Within ML-r2SCAN, a neutral Sr vacancy in SrMnS2 (space group Cmcm) (Sr-rich) is found to have an E_f of 6.01 eV. A neutral S monovacancy (V(S)) in monoclinic KIn5S8 (space group C2/m) (S-rich regime) was studied in ML-r2SCAN+rVV10, where its E_f equals 2.23 eV. A neutral Sn monovacancy (V(Sn)) in triclinic In3SnO6 (space group P-1) (Sn-rich regime) was studied in ML-r2SCAN, where its E_f equals 0.50 eV. A neutral Rh monovacancy (V(Rh)) in monoclinic Sr4Mg3Rh2 (space group C2/m) (Rh-rich regime) was studied in ML-r2SCAN, where its E_f equals 1.10 eV. Within ML-r2SCAN+rVV10, a neutral Zn monovacancy (V(Zn)) in tetragonal ordered Hg0.125Zn0.875Se0.5S0.5 (space group P-42m) (Zn-rich regime) is found to have an E_f of 3.48 eV. A neutral P monovacancy (V(P)) in tetragonal MgZn2P2 (space group P-4m2) (P-rich regime) was studied in ML-r2SCAN+rVV10, where its E_f equals 2.87 eV. Within ML-r2SCAN, a neutral Ag monovacancy (V(Ag)) in orthorhombic Zr3Ag4Pd5Au2 (space group Cmcm) (Ag-rich regime) is found to have an E_f of 0.92 eV. A neutral N vacancy in YTiN2 (space group P63/mmc) (N-rich) was studied in ML-r2SCAN, where its E_f equals 3.46 eV. A neutral N monovacancy (V(N)) in monoclinic Ba2WO2N2 (space group C2/m) (N-rich regime) was studied in ML-r2SCAN, where its E_f equals 3.67 eV. Within ML-r2SCAN, a neutral In vacancy in InNbO4 (space group P2/c) (In-rich) is found to have an E_f of 9.15 eV. A neutral Mg vacancy in MgAu2S4 (space group Fd-3m) (Mg-rich) was studied in ML-r2SCAN, where its E_f equals 4.86 eV. A neutral S vacancy in MnS (space group P63/mmc) (S-rich) was studied in ML-r2SCAN, where its E_f equals 3.65 eV. Within ML-r2SCAN, a neutral Ni monovacancy (V(Ni)) in tetragonal Ba3CoCu3Ni6As8 (space group I-4m2) (Ni-rich regime) is found to have an E_f of 0.60 eV. A neutral Zr monovacancy (V(Zr)) in rhombohedral Sc3Zr3In2 (space group R-3m) (Zr-rich regime) was studied in ML-r2SCAN, where its E_f equals 1.48 eV. A neutral Te monovacancy (v(Te)) in cubic LiV2Te4 (space group Fd-3m) (Te-rich regime) was studied in ML-r2SCAN, where its E_f equals 1.73 eV. A neutral O monovacancy (V(O)) in tetragonal Be4PaO4 (space group P4/nbm) (O-rich regime) was studied in ML-r2SCAN, where its E_f equals 6.68 eV.